A fitted model's guesses (not simulated directly).

crystal, functional, remark, result
"Nb₂O₅-HfO₂ glass (47.1 mol% Nb₂O₅, balance HfO₂)", ML-r2SCAN with HSE06's shift, a learned potential made the glass; this method failed a lab check, predicted Eg (Tauc) 4.26 eV
"AlGaAs (Al content 6.25%)/In₀.₃₇₅Ga₀.₆₂₅As₀.₈₁₂₅Sb₀.₁₈₇₅ heterostructure, coherently strained to (110)-oriented InP", ML-HSE06 with spin–orbit coupling, this method failed a lab check, conduction-band edge of the second layer above that of the first layer 0.01 eV